amorphous niobium aluminum silicon oxide (Nb0.75Al0.15Si0.1O2.3); ML-r²SCAN with HSE06's shift (remark: a learned potential made the glass; this method failed a lab check); predicted Tauc bandgap E_g 4.3 eV
amorphous Al72Nb21H7 oxide; ML-r²SCAN with HSE06's shift (remark: a learned potential made the glass; this method failed a lab check); predicted Tauc bandgap E_g 4.4 eV
a-Y31.1Ti9.3O48.3N11.3; ML-r²SCAN with HSE06's shift (remark: a learned potential made the glass; this method failed a lab check); predicted Tauc bandgap E_g 3.7 eV
a-Se-Ga-Si (21 at.% Ga and 11 at.% Si, balance Se); ML-r²SCAN with HSE06's shift (remark: a learned potential made the glass; this method failed a lab check); predicted Tauc bandgap E_g 1.8 eV
amorphous Si14Ge6Se57Te23; ML-r²SCAN with HSE06's shift (remark: a learned potential made the glass; this method failed a lab check); predicted Tauc bandgap E_g 1.2 eV
amorphous hafnium aluminum lutetium silicon oxide (Hf0.38Al0.34Lu0.16Si0.12O1.75); ML-r²SCAN with HSE06's shift (remark: a learned potential made the glass; this method failed a lab check); predicted Tauc bandgap E_g 5.8 eV
amorphous Ge49Si37Al14 oxide; ML-r²SCAN with HSE06's shift (remark: a learned potential made the glass; this method failed a lab check); predicted Tauc bandgap E_g 5.2 eV
amorphous hafnium zirconium aluminum oxide (Hf0.7Zr0.17Al0.13O1.935); ML-r²SCAN with HSE06's shift (remark: a learned potential made the glass; this method failed a lab check); predicted Tauc bandgap E_g 5.4 eV
amorphous titanium gallium bismuth oxide (Ti0.62Ga0.3Bi0.08O1.81); ML-r²SCAN with HSE06's shift (remark: a learned potential made the glass; this method failed a lab check); predicted Tauc bandgap E_g 4.0 eV
amorphous Zn57Ta33Zr10 oxide; ML-r²SCAN with HSE06's shift (remark: a learned potential made the glass; this method failed a lab check); predicted Tauc bandgap E_g 4.5 eV
a-Te-Bi-O (cation ratio Te:Bi = 76:24); ML-r²SCAN with HSE06's shift (remark: a learned potential made the glass; this method failed a lab check); predicted Tauc bandgap E_g 3.6 eV
a-Te-Se-Sb-In (32 at.% Se, 25 at.% Sb and 6 at.% In, balance Te); ML-r²SCAN with HSE06's shift (remark: a learned potential made the glass; this method failed a lab check); predicted Tauc bandgap E_g 0.8 eV
amorphous titanium gallium bismuth oxide (Ti0.57Ga0.37Bi0.06O1.785); ML-r²SCAN with HSE06's shift (remark: a learned potential made the glass; this method failed a lab check); predicted Tauc bandgap E_g 4.1 eV
a-Y$_{0.43}$Si$_{0.39}$Mg$_{0.18}$O$_{1.6}$; ML-r²SCAN with HSE06's shift (remark: a learned potential made the glass; this method failed a lab check); predicted Tauc bandgap E_g 6.1 eV
amorphous Ti58Zn24Si18 oxide; ML-r²SCAN with HSE06's shift (remark: a learned potential made the glass; this method failed a lab check); predicted Tauc bandgap E_g 4.2 eV
amorphous Ge78Ca16Y6 oxide; ML-r²SCAN with HSE06's shift (remark: a learned potential made the glass; this method failed a lab check); predicted Tauc bandgap E_g 4.5 eV
a-Al-Zn-O (cation ratio Al:Zn = 89:11); ML-r²SCAN with HSE06's shift (remark: a learned potential made the glass; this method failed a lab check); predicted Tauc bandgap E_g 4.9 eV
a-La35.5Al5.3Y3.1O37.1N19.1; ML-r²SCAN with HSE06's shift (remark: a learned potential made the glass; this method failed a lab check); predicted Tauc bandgap E_g 3.0 eV
amorphous aluminum silicon calcium oxide (Al0.4Si0.38Ca0.22O1.58); ML-r²SCAN with HSE06's shift (remark: a learned potential made the glass; this method failed a lab check); predicted Tauc bandgap E_g 6.3 eV
amorphous silicon aluminum boron oxide (Si0.58Al0.28B0.14O1.79); ML-r²SCAN with HSE06's shift (remark: a learned potential made the glass; this method failed a lab check); predicted Tauc bandgap E_g 6.9 eV
amorphous zirconium magnesium hafnium oxide (Zr0.46Mg0.38Hf0.16O1.62); ML-r²SCAN with HSE06's shift (remark: a learned potential made the glass; this method failed a lab check); predicted Tauc bandgap E_g 5.3 eV
a-As-S-Se (34 at.% S and 14 at.% Se, balance As); ML-r²SCAN with HSE06's shift (remark: a learned potential made the glass; this method failed a lab check); predicted Tauc bandgap E_g 1.6 eV
a-B29.7Si13.3O28.5N28.5; ML-r²SCAN with HSE06's shift (remark: a learned potential made the glass; this method failed a lab check); predicted Tauc bandgap E_g 4.9 eV
amorphous Hf68Sr20Nb12 oxide; ML-r²SCAN with HSE06's shift (remark: a learned potential made the glass; this method failed a lab check); predicted Tauc bandgap E_g 4.7 eV
amorphous hafnium aluminum lanthanum oxide (Hf0.51Al0.31La0.18O1.755); ML-r²SCAN with HSE06's shift (remark: a learned potential made the glass; this method failed a lab check); predicted Tauc bandgap E_g 5.7 eV
a-Ti-Se-Ta (32 at.% Se and 24 at.% Ta, balance Ti); ML-r²SCAN with HSE06's shift (remark: a learned potential made the glass; this method failed a lab check); predicted Tauc bandgap E_g 2.8 eV
amorphous strontium boron silicon oxide (Sr0.74B0.14Si0.12O1.19); ML-r²SCAN with HSE06's shift (remark: a learned potential made the glass; this method failed a lab check); predicted Tauc bandgap E_g 4.6 eV
a-Te-Se-P (16 at.% Se and 4 at.% P, balance Te); ML-r²SCAN with HSE06's shift (remark: a learned potential made the glass; this method failed a lab check); predicted Tauc bandgap E_g 0.5 eV
a-Al-Ta-O (cation ratio Al:Ta = 92:8); ML-r²SCAN with HSE06's shift (remark: a learned potential made the glass; this method failed a lab check); predicted Tauc bandgap E_g 5.4 eV
a-S-Sn-Te (17 at.% Sn and 14 at.% Te, balance S); ML-r²SCAN with HSE06's shift (remark: a learned potential made the glass; this method failed a lab check); predicted Tauc bandgap E_g 1.2 eV
amorphous As39Ge8Si37Se16; ML-r²SCAN with HSE06's shift (remark: a learned potential made the glass; this method failed a lab check); predicted Tauc bandgap E_g 1.2 eV
amorphous Ge14Se86; ML-r²SCAN with HSE06's shift (remark: a learned potential made the glass; this method failed a lab check); predicted Tauc bandgap E_g 1.6 eV